Machine-learning estimates, not calculations

## orthorhombic Ir₂Si(100) with a cubic ZrRh₃(100) overlayer
surrogate r2SCAN+rVV10 results
W_sep: 4.91 J/m^2

## P-62m TaN(11-20) on R-3m PdCoO2(01-12)
surrogate r2SCAN+rVV10 results
W_sep: 2.39 J/m^2

## vacancy-ordered double perovskite Cs₂ZrCl₆(110) with a rock-salt InTe(110) overlayer
surrogate r2SCAN+rVV10 results
remark: this method failed a lab check: work of separation
W_sep: 0.17 J/m^2

## P63/mmc TaS2(0001) on Pm-3m MgAg(100)
surrogate r2SCAN+rVV10 results
W_sep: 2.06 J/m^2

## monoclinic ZrTe₃(001) with a cubic ScPt₃(100) overlayer
surrogate r2SCAN+rVV10 results
W_sep: 1.91 J/m^2

## F-43m ScAuSn(100) on R-3m CuGaO2(01-12)
surrogate r2SCAN+rVV10 results
W_sep: 1.19 J/m^2

## monoclinic TiO(201̄) with a CsCl-type NdHg(110) overlayer
surrogate r2SCAN+rVV10 results
W_sep: 2 J/m^2

## L10 NbIr(101) with a monoclinic MoO₂(101̄) overlayer
surrogate r2SCAN+rVV10 results
W_sep: 3.31 J/m^2